amorphous Mg83Hf17 oxide
functional: ML-r2SCAN+rVV10
remark: a learned potential made the glass
ΔEf: -3.06 eV/atom

amorphous Nb0.84Ti0.16Ox
functional: ML-r2SCAN+rVV10
remark: a learned potential made the glass
ΔEf: -2.90 eV/atom

amorphous P0.56Se0.24S0.2
functional: ML-r2SCAN+rVV10
remark: a learned potential made the glass
ΔEf: -0.03 eV/atom

amorphous Ta48Ni47Nb5 oxide
functional: ML-r2SCAN+rVV10
remark: a learned potential made the glass
ΔEf: -2.60 eV/atom

amorphous Ti0.43In0.42Zr0.15O1.79
functional: ML-r2SCAN+rVV10
remark: a learned potential made the glass
ΔEf: -2.84 eV/atom

amorphous La0.66Bi0.34Ox
functional: ML-r2SCAN+rVV10
remark: a learned potential made the glass
ΔEf: -2.86 eV/atom

amorphous Ga56N21C16H7 at 2.494 g/cm³
functional: ML-r2SCAN+rVV10
remark: a learned potential made the glass
ΔEf: -0.09 eV/atom

amorphous Te73P27 oxide
functional: ML-r2SCAN+rVV10
remark: a learned potential made the glass
ΔEf: -1.42 eV/atom

amorphous P5Te60Se35
functional: ML-r2SCAN+rVV10
remark: a learned potential made the glass
ΔEf: 0.11 eV/atom

amorphous Zr59B26Al15
functional: ML-r2SCAN
remark: a learned potential made the glass
ΔEf: -0.28 eV/atom

amorphous InZnSnOx (In:Zn:Sn = 34:34:32)
functional: ML-r2SCAN+rVV10
remark: a learned potential made the glass
ΔEf: -1.71 eV/atom

amorphous Si63La15Ti14Co8 oxide
functional: ML-r2SCAN+rVV10
remark: a learned potential made the glass
ΔEf: -3.07 eV/atom

amorphous Sr0.6B0.33H0.07 (ρ = 2.071 g/cm³)
functional: ML-r2SCAN+rVV10
remark: a learned potential made the glass
ΔEf: -0.11 eV/atom

amorphous Zn0.34Ge0.26Si0.21Ga0.19O1.56
functional: ML-r2SCAN+rVV10
remark: a learned potential made the glass
ΔEf: -2.03 eV/atom

amorphous Sb0.38Ga0.24Te0.23S0.15
functional: ML-r2SCAN+rVV10
remark: a learned potential made the glass
ΔEf: -0.18 eV/atom

amorphous Ge0.93Pb0.07Ox
functional: ML-r2SCAN+rVV10
remark: a learned potential made the glass
ΔEf: -1.70 eV/atom

amorphous Co0.78B0.11Ta0.11
functional: ML-r2SCAN
remark: a learned potential made the glass
ΔEf: 0.04 eV/atom

amorphous Te0.63As0.26S0.11
functional: ML-r2SCAN+rVV10
remark: a learned potential made the glass
ΔEf: 0.09 eV/atom

melt-quenched amorphous Si<sub>0.492</sub>C<sub>0.508</sub>:H (37 at.% H, 2.326 g/cc)
functional: ML-r2SCAN+rVV10
remark: a learned potential made the glass
ΔEf: 0.00 eV/atom

amorphous SiH (atomic ratio Si:H = 88:12, ρ = 2.090 g/cm³)
functional: ML-r2SCAN+rVV10
remark: a learned potential made the glass
ΔEf: 0.26 eV/atom

amorphous Hf52Y24Sr18Ba6 oxide
functional: ML-r2SCAN+rVV10
remark: a learned potential made the glass
ΔEf: -3.68 eV/atom

amorphous Zn63Ir20Ga17 oxide
functional: ML-r2SCAN+rVV10
remark: a learned potential made the glass
ΔEf: -1.67 eV/atom

amorphous Ba0.4Li0.37Si0.23O1.04
functional: ML-r2SCAN+rVV10
remark: a learned potential made the glass
ΔEf: -2.93 eV/atom

amorphous W0.62Si0.19Fe0.12H0.07 (ρ = 2.781 g/cm³)
functional: ML-r2SCAN+rVV10
remark: a learned potential made the glass
ΔEf: 0.44 eV/atom